According to ML-r²SCAN, a neutral vacant Sc site (Va$_{\mathrm{Sc}}$) in InBaScS$_{4}$ (space group Imma) (Sc-rich) has a formation energy E$_{f}$ of 8.52 eV.
At the ML-r²SCAN level, a neutral vacant O site (Va$_{\mathrm{O}}$) in C$_{14}$H$_{34}$N$_{4}$O$_{4}$ (space group P-1) (O-rich) shows a formation energy E$_{f}$ of 3.35 eV.